Estimates for ideal, clean interfaces

cubic Ti<sub>2</sub>C (111) on top of hexagonal K<sub>3</sub>Sb (0001) | surrogate r2SCAN+rVV10 (remark: this method failed a lab check: work of separation) | work of separation: 0.83 J/m²
tetragonal Hf<sub>3</sub>Te<sub>2</sub> (001) on top of monoclinic TiO (201) | surrogate r2SCAN+rVV10 | work of separation: 0.75 J/m²
trigonal Ta<sub>2</sub>C (01-11) on top of cubic LuMg (100) | surrogate r2SCAN+rVV10 | work of separation: 2.75 J/m²
cubic TiC (100) on top of FeB-type TiB (101) | surrogate r2SCAN+rVV10 | work of separation: 3.6 J/m²